Surrogate-model predictions

We ran ML-predicted r2SCAN+rVV10 on cubic LaTe(100) deposited on tetragonal SnO2(100) (remark: this method failed a lab check: work of separation) and found that its work of separation is 2.6 J m-2.